Approximate values: calculated results with some random noise added.

We consider Zn interstitial migration in silicon dioxide (SiO₂) (No. 154, α-quartz, neutral charge state), for which the approximate DFT-r2SCAN migration barrier (along [0 0 1]) is about 0.01 eV.
The value we adopt for the approximate DFT-r2SCAN migration barrier (in all three dimensions) of La migration by the vacancy mechanism in Y2O3 (Ia-3, bixbyite, on Y's site, paired with a vacancy of Y, charge -3) is 3.00 eV.
When Hf interstitial migration in yttrium trifluoride (YF₃) (No. 62, orthorhombic, 2+ charge state) (remark: At the highest saddle the closed shell isn't the lowest electronic state) is treated with approximate DFT-HSE06, the migration barrier (along [0 1 0]) is about 1.09 eV.
Next is Br interstitial migration in silicon carbide (SiC) (No. 216, 3C, 1+ charge state) (remark: r2SCAN's barrier changed by -0.31 eV from the smaller supercell to the larger, so it may not be converged in the cell's size; In r2SCAN a form with the displaced host atom further from the guest, or the host further rearranged, lies up to 0.4 eV below the lowest compact form), where approximate DFT-r2SCAN puts the migration barrier (in all three dimensions) at about 1.7 eV.
For a system consisting of In interstitial migration in HZO (HfZrO₄) (No. 7, ordered ferroelectric, 1+ charge state), the approximate DFT-r2SCAN migration barrier (along [1 0 0]) is about 1.26 eV.
For Co interstitial migration in lanthanum(III) oxide (La₂O₃) (No. 164, hexagonal, neutral charge state, unpaired electrons: 1), approximate DFT-r2SCAN gives the migration barrier (within the (0 0 1) plane) as about 0.62 eV.
Approximate DFT-HSE06 migration barrier (in all three dimensions) for Pt migration by the interstitial mechanism in LaAlO3 (R-3c, rhombohedral, charge 0): 1.1 eV.
The table lists the approximate DFT-HSE06 migration barrier (along [0 1 0]) for S interstitial migration in IGZO (InGaZnO₄) (No. 10, ordered crystalline, 2+ charge state) as 1.13 eV.
If approximate DFT-HSE06 is used for La interstitial migration in SiGe (No. 216, ordered zinc-blende, 3+ charge state) (remark: In r2SCAN, at the highest saddle, a mostly empty level lies below the host's valence edge, so the defect may not quite hold this charge there; At the highest saddle the closed shell isn't the lowest electronic state), the resulting migration barrier (in all three dimensions) is 1.36 eV.
For diffusion of Ga-site Si via Ga vacancies in gallia (Ga₂O₃) (No. 12, β-phase, 2- charge state) (remark: r2SCAN's barrier changed by +0.40 eV from the smaller supercell to the larger, so it may not be converged in the cell's size), we find the approximate DFT-r2SCAN migration barrier (within the (1 0 0) plane) to be 3.20 eV.
Using approximate DFT-HSE06, we find that the migration barrier (in all three dimensions) for diffusion of B-site Sn via B vacancies in boron nitride (BN) (No. 216, zinc-blende, 2- charge state) is about 3.97 eV.
